(321)-oriented AsLiNa2S4 surface (I-42m)
functional: ML-r2SCAN
surface energy σ: 0.32 J/m2

CaCu2Co14 (Cmmm), (110) surface
functional: ML-r2SCAN
surface energy σ: 1.95 J/m2

(110)-oriented Ga2GeMgN4 surface (Pmn21)
functional: ML-r2SCAN
surface energy σ: 1.71 J/m2

Au7In3 (P-1), (011) surface
functional: ML-r2SCAN
surface energy σ: 0.66 J/m2

Al9Nb5 (R-3m), (11-20) surface
functional: ML-r2SCAN
surface energy σ: 1.78 J/m2

HfZrCu4Au4 (Fmm2), (010) surface
functional: ML-r2SCAN
surface energy σ: 1.45 J/m2

ScAl2N3 (I4cm), (310) surface
functional: ML-r2SCAN
surface energy σ: 1.82 J/m2

(001)-oriented MgN5O2P3Sr surface (P21/c)
functional: ML-r2SCAN
surface energy σ: 1.47 J/m2